# ML estimates for possibly hypothetical materials

Task: estimate the ML-r2SCAN+rVV10 with HSE06 band edges result for the Ni(111)/single-layer GaTe junction (remark: this method failed a lab check).
Answer: electron barrier height 0.70 eV

Task: estimate the ML-r2SCAN+rVV10 with HSE06 band edges result for the ZrTe2/single-layer GaS junction (remark: this method failed a lab check).
Answer: electron barrier height 1.41 eV

Q: What does ML-r2SCAN+rVV10 with HSE06 band edges give for the Ga(010)/single-layer PbI2 junction (remark: this method failed a lab check)?
A: The electron barrier height is -0.01 eV.

Task: estimate the ML-r2SCAN+rVV10 with HSE06 band edges result for the VS2/single-layer WS2 junction (remark: this method failed a lab check).
Answer: electron barrier height 1.66 eV

Q: What does ML-r2SCAN+rVV10 with HSE06 band edges give for the TaS2/single-layer PtS2 junction (remark: this method failed a lab check)?
A: The electron barrier height is 1.71 eV.

Task: estimate the ML-r2SCAN+rVV10 with HSE06 band edges result for the Bi(01-12)/single-layer h-BN junction (remark: this method failed a lab check).
Answer: electron barrier height 2.90 eV

Q: What does ML-r2SCAN+rVV10 with HSE06 band edges give for the PdBi2/single-layer SnS2 junction (remark: this method failed a lab check)?
A: The electron barrier height is 0.17 eV.

Q: What does ML-r2SCAN+rVV10 with HSE06 band edges give for monolayer ZrSe2 on Y(0001) (remark: this method failed a lab check)?
A: The electron barrier height is 0.27 eV.

Q: What does ML-r2SCAN+rVV10 with HSE06 band edges give for the PdBi2/single-layer GeSe junction (remark: this method failed a lab check)?
A: The electron barrier height is 0.73 eV.

Q: What does ML-r2SCAN+rVV10 with HSE06 band edges give for the Zr(0001)/single-layer MoS2 junction (remark: this method failed a lab check)?
A: The electron barrier height is 0.80 eV.

Q: What does ML-r2SCAN+rVV10 with HSE06 band edges give for the HfTe2/single-layer MoTe2 junction (remark: this method failed a lab check)?
A: The electron barrier height is 1.10 eV.

Q: What does ML-r2SCAN+rVV10 with HSE06 band edges give for the Ru(10-10)/single-layer GeSe junction (remark: this method failed a lab check)?
A: The electron barrier height is 0.67 eV.

Task: estimate the ML-r2SCAN+rVV10 with HSE06 band edges result for the NiAl(110)/single-layer SnO junction (remark: this method failed a lab check).
Answer: electron barrier height 1.41 eV

Q: What does ML-r2SCAN+rVV10 with HSE06 band edges give for the CuZn(110)/single-layer MoSe2 junction (remark: this method failed a lab check)?
A: The electron barrier height is 0.58 eV.

Q: What does ML-r2SCAN+rVV10 with HSE06 band edges give for the NbS2/single-layer ZrSe3 junction (remark: this method failed a lab check)?
A: The electron barrier height is 1.13 eV.

Task: estimate the ML-r2SCAN+rVV10 with HSE06 band edges result for the VTe2/single-layer PtTe2 junction (remark: this method failed a lab check).
Answer: electron barrier height 0.75 eV

Task: estimate the ML-r2SCAN+rVV10 with HSE06 band edges result for monolayer InSe on TiSe2 (remark: this method failed a lab check).
Answer: electron barrier height 1.34 eV

Q: What does ML-r2SCAN+rVV10 with HSE06 band edges give for the Td-MoTe2/single-layer PdS2 junction (remark: this method failed a lab check)?
A: The electron barrier height is 0.85 eV.

Q: What does ML-r2SCAN+rVV10 with HSE06 band edges give for the ZrN(100)/single-layer SnO junction (remark: this method failed a lab check)?
A: The electron barrier height is 1.14 eV.

Q: What does ML-r2SCAN+rVV10 with HSE06 band edges give for the TiN(110)/single-layer α-In2Se3 (tetrahedral In down) junction (remark: this method failed a lab check)?
A: The electron barrier height is 0.26 eV.

Task: estimate the ML-r2SCAN+rVV10 with HSE06 band edges result for the HfSiS/single-layer PtSe2 junction (remark: this method failed a lab check).
Answer: electron barrier height 0.76 eV

Task: estimate the ML-r2SCAN+rVV10 with HSE06 band edges result for the VS2/single-layer Bi2Te3 junction (remark: this method failed a lab check).
Answer: electron barrier height 0.26 eV

Q: What does ML-r2SCAN+rVV10 with HSE06 band edges give for the Co(10-10)/single-layer WSSe (Se side down) junction (remark: this method failed a lab check)?
A: The electron barrier height is 0.85 eV.

Q: What does ML-r2SCAN+rVV10 with HSE06 band edges give for monolayer BiOBr on CoSi2(111) (remark: this method failed a lab check)?
A: The electron barrier height is 0.07 eV.